Output of a DFT surrogate for materials that may not exist (not calculations).

Q: What does ML-r2SCAN+rVV10 with HSE06 band edges give for the hexagonal Ti2AlC(0001)/marcasite-type OsSb2(010) contact (remark: this method failed a lab check)?
A: The ΦBn is 0.1 eV.

Q: What does ML-r2SCAN+rVV10 give for non-crystalline (SnO2)0.72(Ga2O3)0.143(GeO2)0.137 (remark: a learned potential made the glass)?
A: The formation energy is -1.8 eV per atom.

Task: estimate the ML-r2SCAN result for the (010) surface of Na3AlP2 in Ibam (from the bulk band edges).
Answer: ionization energy 2.7 eV

Q: What does ML-r2SCAN with HSE06 band edges give for Mg_In in ordered InSb0.125As0.875 in No. 216 (in the growth that favours it most) (remark: further charges may be stable)?
A: The formation energy (EF = Eg/2) is 0.7 eV.